Approximate values from a learned model (not simulated directly).

crystal	theory	remark	static dielectric constant
a-TiO2-Lu2O3-La2O3 (18.1 mol% Lu2O3 and 16.1 mol% La2O3, balance TiO2)	ML-r2SCAN meta-GGA	a learned potential made the glass	22.4
amorphous Zr33Sn25Ga22Sb20 oxide	ML-r2SCAN meta-GGA	a learned potential made the glass	15.8
a-Mo17S11Se72	ML-r2SCAN meta-GGA	a learned potential made the glass	10.1
amorphous Ta2O5/Al2O3-doped MgO (14.1 mol% Ta2O5 and 3.5 mol% Al2O3)	ML-r2SCAN meta-GGA	a learned potential made the glass	13.2
a-TiO2-B2O3-Ta2O5 (29.8 mol% B2O3 and 2.6 mol% Ta2O5, balance TiO2)	ML-r2SCAN meta-GGA	a learned potential made the glass	13.9
amorphous Se67Si26La7 oxide	ML-r2SCAN meta-GGA	a learned potential made the glass	8.3
amorphous Al57W25Ga18 oxide	ML-r2SCAN meta-GGA	a learned potential made the glass	9.0
a-TeO2-Al2O3-WO3 (15.9 mol% WO3 and 13.6 mol% Al2O3, balance TeO2)	ML-r2SCAN meta-GGA	a learned potential made the glass	15.5
a-Mg0.62Sr0.38O	ML-r2SCAN meta-GGA	a learned potential made the glass	11.9
amorphous Si49B40Fe8Al3 oxynitride with 47% N	ML-r2SCAN meta-GGA	a learned potential made the glass	5.75
a-Ge40Se46Te14	ML-r2SCAN meta-GGA	a learned potential made the glass	15.4
a-Ga0.72La0.28O1.5	ML-r2SCAN meta-GGA	a learned potential made the glass	15.1
amorphous Si77Y23 oxynitride with 78% N	ML-r2SCAN meta-GGA	a learned potential made the glass	11.3
a-Y0.53Si0.35Al0.12OxNy (N/(N+O) = 0.34)	ML-r2SCAN meta-GGA	a learned potential made the glass	14.4
a-Si0.79H0.21 (density 2.140 g/cm³)	ML-r2SCAN meta-GGA	a learned potential made the glass	13.8
amorphous Sb28Se61Te11	ML-r2SCAN meta-GGA	a learned potential made the glass	27.2
a-Al2O3-ZrO2-TiO2-Ta2O5 (33.6 mol% ZrO2, 13.7 mol% TiO2 and 6.1 mol% Ta2O5, balance Al2O3)	ML-r2SCAN meta-GGA	a learned potential made the glass	14.0
a-Hf0.83Sr0.09Si0.08OxNy (N/(N+O) = 0.35)	ML-r2SCAN meta-GGA	a learned potential made the glass	20.3
a-Ge8Sb9Te83	ML-r2SCAN meta-GGA	a learned potential made the glass	38.2
a-Ca0.85Hf0.15O1.15	ML-r2SCAN meta-GGA	a learned potential made the glass	14.6
a-Ti0.68Zr0.32OxNy (N/(N+O) = 0.9)	ML-r2SCAN meta-GGA	a learned potential made the glass	33.5
a-SnO2-SiO2-Y2O3 (42.6 mol% SiO2 and 1.5 mol% Y2O3, balance SnO2)	ML-r2SCAN meta-GGA	a learned potential made the glass	9.4
a-Si0.83W0.09Zn0.08O2.01	ML-r2SCAN meta-GGA	a learned potential made the glass	4.55
a-Si0.93Ta0.04B0.03OxNy (N/(N+O) = 0.45)	ML-r2SCAN meta-GGA	a learned potential made the glass	6.21